Machine-learning estimates, not calculations

Compound; Symmetry; System; Theory; Result
ZnSe; -; interstitially diffusing Ru [+2], zinc-blende; surrogate HSE06; rate-limiting migration barrier 1.13 eV
rhombohedral LiTaO3; -; Pt interstitial in charge state +2; estimated r2SCAN; rate-limiting migration barrier 2.18 eV
polar orthorhombic HfO2; -; Sr interstitial in the +2 charge state; ML-predicted HSE06; diffusion barrier 2.13 eV
GaN; -; Si atom at an interstitial site [0], wurtzite; surrogate r2SCAN; migration barrier 1.34 eV
rock-salt ZrN; -; Mn substituting N and migrating via a N vacancy; ML-r2SCAN; migration energy 3.67 eV
SiC; P63mc; As migration by the interstitial mechanism, 4H, charge -1; ML-predicted r2SCAN; energy barrier for diffusion (excluding formation) 1.79 eV
rhombohedral LaAlO3; -; interstitial Fe carrying total charge 0; surrogate r2SCAN; migration barrier 1.34 eV
HfZrO4; Pc; migration of interstitial Fe, ordered ferroelectric, charge +1; ML-HSE06; kinetic barrier to long-range diffusion 1.91 eV
wurtzite BeO; -; +1 state of the I_O–V_O complex; ML-predicted r2SCAN; long-range migration barrier 5.23 eV
GaP; F-43m; Au interstitial with charge +1, zinc-blende; surrogate HSE06; migration barrier 0.51 eV
ZnO; P63mc; Ar migration by the interstitial mechanism, wurtzite, charge 0; ML-r2SCAN; rate-limiting migration barrier 0.72 eV
GaSb; -; Ca substituting Ga and migrating via a Ga vacancy with charge -2, zinc-blende; ML-predicted HSE06; migration barrier 2.03 eV
rhombohedral yttrium oxyfluoride; R-3m, #166; vanadium diffusing interstitially, q=+2; surrogate r2SCAN meta-GGA; migration barrier 2.06 eV
ZrO2; P21/c; Zn_Zr + V_Zr complex carrying total charge -6, monoclinic; surrogate r2SCAN; kinetic barrier to long-range diffusion 2.17 eV
zinc-blende CdTe; -; interstitially diffusing Ta carrying total charge +5; surrogate r2SCAN; migration barrier 1.6 eV
InP; F-43m; migration of interstitial Ni, zinc-blende, charge +2; ML-estimated HSE06; long-range migration barrier 0.87 eV